Estimates for ideal, clean interfaces

formula; theory; remark; work per unit area to separate the interface into two free surfaces [J m⁻²]
VTc (110)/LaYO₃ (100); estimated r2SCAN+rVV10; this method failed a lab check: work of separation; 2
Be (0001)/Pd₃Sn (110); estimated r2SCAN+rVV10; -; 3.6